ML-r2SCAN meta-GGA gives Ir2Si3 (Cmc21) an interband ε2 (3 eV) of 12.8.

ML-r2SCAN meta-GGA predicts that Mn2VCu2Pd4 (I41md) has an interband ε2 (3 eV) of 15.8.

ML-r2SCAN meta-GGA gives Zr2Mn3Si (P63/mmc) an interband ε2 (3 eV) of 15.8.

ML-r2SCAN meta-GGA predicts that Sr2Ru2Si2As (C2/m) has an interband ε2 (3 eV) of 10.3.